Machine-learning estimates, not calculations

Calculations on the N<sub>i</sub>–Li<sub>Al</sub> center in alpha-Al<sub>2</sub>O<sub>3</sub> in R-3c, no. 167 with ML-estimated HSE06 yield a pair binding energy for (Li<sub>Al</sub>–N<sub>i</sub>)<sup>+3</sup> formed from Li<sub>Al</sub><sup>+1</sup> + N<sub>i</sub><sup>+2</sup> (positive = bound) of 1.91 eV. With ML-predicted HSE06, we obtain for the Cl<sub>i</sub>–Li<sub>Sn</sub> center in rutile SnO<sub>2</sub> in P4<sub>2</sub>/mnm, no. 136 a pair binding energy for (Li<sub>Sn</sub>–Cl<sub>i</sub>)<sup>+1</sup> formed from Li<sub>Sn</sub><sup>0</sup> + Cl<sub>i</sub><sup>+1</sup> (positive = bound) of 2.42 eV. Calculations on the C<sub>i</sub>–Cu<sub>Ga</sub> center in zinc-blende GaAs with ML-HSE06 yield a pair binding energy for neutral pair from neutral constituents (positive = bound) of 1.54 eV. With surrogate HSE06, we obtain for the Mn<sub>i</sub>–Sb<sub>Si</sub> center in diamond cubic Si a pair binding energy for neutral pair from neutral constituents (positive = bound) of 0.2 eV.